Mo9PW3Se13O12 (P2_1/c) by ML-r2SCAN+rVV10 (remark: without LO-TO splitting) → highest phonon wavenumber at q = 0 (without LO–TO splitting) 743 cm^-1